Machine-learning estimates, not calculations

Within ML-estimated r²SCAN+rVV10, a film of CuAu(101) on BaWO4(101) (scheelite structure) (remark: this method failed a lab check: a work of adhesion's change between two substrates) is found to have a W_sep of 0.51 J m⁻².
Within ML-estimated r²SCAN+rVV10, Ni3Sn4(001) (C2/m)/BaMg2Sb2(0001) (P-3m1) (remark: this method failed a lab check: work of separation) is found to have a W_sep of 1 J m⁻².
Within ML-estimated r²SCAN+rVV10, Immm V3B4(001) on Pm-3m Cu3Au(100) is found to have a W_sep of 4.07 J m⁻².
SmRh(110) (Pm-3m)/SrPd5(0001) (P6/mmm) was studied in ML-estimated r²SCAN+rVV10, where its W_sep equals 3.58 J m⁻².
Mo(110) (Im-3m)/In6WO12(12-3-1) (R-3) was studied in ML-estimated r²SCAN+rVV10 (remark: this method failed a lab check: work of separation), where its W_sep equals 2.88 J m⁻².
Within ML-estimated r²SCAN+rVV10, ZnSnSb2(100) (I-42d)/PbSe(100) (Fm-3m) is found to have a W_sep of 0.32 J m⁻².
Within ML-estimated r²SCAN+rVV10, Be(0001) (P63/mmc)/TaIr3(111) (Pm-3m) is found to have a W_sep of 4.65 J m⁻².
Within ML-estimated r²SCAN+rVV10, Pm-3m MgPd(110) on Fm-3m KBr(110) (remark: this method failed a lab check: work of separation) is found to have a W_sep of 0.45 J m⁻².
CuSe2(010) (Pnnm)/PbSe(100) (Fm-3m) was studied in ML-estimated r²SCAN+rVV10 (remark: this method failed a lab check: work of separation), where its W_sep equals 0.41 J m⁻².
Within ML-estimated r²SCAN+rVV10, InSbS3(001) (Pnma)/ZnPdF6(01-12) (R-3) is found to have a W_sep of 0.31 J m⁻².
Within ML-estimated r²SCAN+rVV10, P63/mmc Ti(10-11) on I4/mmm In(101) is found to have a W_sep of 2.84 J m⁻².
Within ML-estimated r²SCAN+rVV10, Ti3O(0001) (P-31c)/TmTl(111) (Pm-3m) is found to have a W_sep of 2.99 J m⁻².
Within ML-estimated r²SCAN+rVV10, GdSb(100) (Fm-3m)/LiZn(100) (Fd-3m) is found to have a W_sep of 1.73 J m⁻².
HoHg(100) (Pm-3m)/Ba2TiO4(10-1) (P21/c) was studied in ML-estimated r²SCAN+rVV10 (remark: this method failed a lab check: work of separation), where its W_sep equals 1.78 J m⁻².
Within ML-estimated r²SCAN+rVV10, PtSi(011) (Pnma)/Ti3AlC2(0001) (P63/mmc) is found to have a W_sep of 4.02 J m⁻².
Fd-3m YIr2(110) on P-3m1 Cs2PtC2(10-10) was studied in ML-estimated r²SCAN+rVV10 (remark: this method failed a lab check: work of separation), where its W_sep equals 0.92 J m⁻².
NbN(10-10) (P-6m2)/Y5Ge3(0001) (P63/mcm) was studied in ML-estimated r²SCAN+rVV10, where its W_sep equals 2.14 J m⁻².
TiC(100) (Fm-3m)/Ta4N5(001) (I4/m) was studied in ML-estimated r²SCAN+rVV10, where its W_sep equals 4.42 J m⁻².
YPt3(110) (Pm-3m)/NaI(100) (Fm-3m) was studied in ML-estimated r²SCAN+rVV10 (remark: this method failed a lab check: work of separation), where its W_sep equals 0.94 J m⁻².
Within ML-estimated r²SCAN+rVV10, Fd-3m TiW(100) [bcc (100)] on Pnma NiSi(001) is found to have a W_sep of 4.39 J m⁻².
Within ML-estimated r²SCAN+rVV10, Mg(10-11) (P63/mmc)/TiO(20-1) (C2/m) is found to have a W_sep of 1.53 J m⁻².
a film of CuPd(110) on Mo2B(101) (CuAl2 structure) was studied in ML-estimated r²SCAN+rVV10 (remark: this method has passed no lab check, and failed one on pairs that react), where its W_sep equals 4.07 J m⁻².
Within ML-estimated r²SCAN+rVV10, Rh(110) (Fm-3m)/Ti3AlC(111) (Pm-3m) is found to have a W_sep of 5.89 J m⁻².
Within ML-estimated r²SCAN+rVV10, Pm-3m BaNbO3(100) on Pmmm KAuO2(010) (remark: this method failed a lab check: work of separation) is found to have a W_sep of 0.71 J m⁻².